Estimates for ideal, clean interfaces

- BaMgF4(010) covered by K2PtS2(011): estimated r2SCAN+rVV10 separation work 0.61 J/m²
- Sr(111)–NbSi2(0001) interface: estimated r2SCAN+rVV10 (remark: this method has passed no lab check, and failed one on pairs that react) ideal work of separation (W_sep) 1.86 J/m²
- P4/mmm PdHg(101) on R-3m KHoS2(10-14): estimated r2SCAN+rVV10 (remark: this method failed a lab check: work of separation) separation work 0.82 J/m²
- MoN(10-10) covered by Zr3Ge(100): estimated r2SCAN+rVV10 separation work 3.81 J/m²
- RuAl2(111) covered by GaO2H(100): estimated r2SCAN+rVV10 separation work 1.33 J/m²
- Ti8C5(0001) covered by DyH2(111): estimated r2SCAN+rVV10 separation work 2.85 J/m²
- B6P(10-11) covered by PtCoO2(01-12): estimated r2SCAN+rVV10 (remark: this method failed a lab check: work of separation) separation work 2.9 J/m²
- AcH2(110) covered by Zr5Te6(10-11): estimated r2SCAN+rVV10 separation work 1.17 J/m²
- HoMg(110) covered by ZrW2(111): estimated r2SCAN+rVV10 separation work 3.47 J/m²
- R-3m Bi(0001) on P4/nmm BiOBr(001): estimated r2SCAN+rVV10 (remark: this method failed a lab check: work of separation) separation work 0.31 J/m²
- Fd-3m Bi2Ir2O7(111) on Imm2 Cu2GeTe3(101): estimated r2SCAN+rVV10 separation work 1.46 J/m²
- rhombohedral CuAlO2(11-20) covered by Ag3Sn(001): estimated r2SCAN+rVV10 (remark: this method failed a lab check: work of separation) separation work 0.8 J/m²
- YTaO4(001) covered by Mo5Ge3(101): estimated r2SCAN+rVV10 (remark: this method failed a lab check: work of separation) separation work 1.66 J/m²
- MnF2(100) covered by LiI(110): estimated r2SCAN+rVV10 separation work 0.48 J/m²
- YSi(010) covered by Ta(110): estimated r2SCAN+rVV10 separation work 2.53 J/m²
- Li2O(111) covered by BaF2(111): estimated r2SCAN+rVV10 separation work 0.33 J/m²
- Ta(110) covered by TiAl(001): estimated r2SCAN+rVV10 separation work 5.05 J/m²
- PdHg(110) covered by ZrNi3(10-10): estimated r2SCAN+rVV10 separation work 2.77 J/m²
- NaCl(100) covered by TiB(210): estimated r2SCAN+rVV10 (remark: this method failed a lab check: work of separation) separation work 0.63 J/m²
- AgAlS2(101) covered by FeP2(010): estimated r2SCAN+rVV10 separation work 1.03 J/m²
- Cmcm Y3Ge4(001) on C2/c LuNbO4(010): estimated r2SCAN+rVV10 (remark: this method failed a lab check: work of separation) separation work 1.27 J/m²
- Pm-3m HoMg(100) on Pm-3m SmRh(110): estimated r2SCAN+rVV10 separation work 2.66 J/m²
- CuS(0001) covered by Ga(100): estimated r2SCAN+rVV10 separation work 1.17 J/m²
- Sb2Se3(100) covered by Ca3WO6(10-1): estimated r2SCAN+rVV10 separation work 0.45 J/m²
- SrSb2O6(10-11) covered by Zn(0001): estimated r2SCAN+rVV10 (remark: this method failed a lab check: work of separation) separation work 0.9 J/m²
- Co2MnSi(110) covered by Ag(100): estimated r2SCAN+rVV10 separation work 2.6 J/m²
- Mo3B2(110) covered by ScSi(111): estimated r2SCAN+rVV10 separation work 4.11 J/m²
- Sr2Sn(001) covered by ScAs(100): estimated r2SCAN+rVV10 (remark: this method failed a lab check: work of separation) separation work 0.83 J/m²
- CsBr(110) covered by TaSi2(0001): estimated r2SCAN+rVV10 (remark: this method failed a lab check: work of separation) separation work 0.64 J/m²
- Ca2SiO4(100) covered by LaCu2(10-11): estimated r2SCAN+rVV10 (remark: this method failed a lab check: work of separation) separation work 1.13 J/m²
- KCl(100) covered by Mo2N(101): estimated r2SCAN+rVV10 (remark: this method failed a lab check: work of separation) separation work 0.79 J/m²
- Fm-3m Mg2Sn(111) on F-43m InP(100): estimated r2SCAN+rVV10 separation work 1.13 J/m²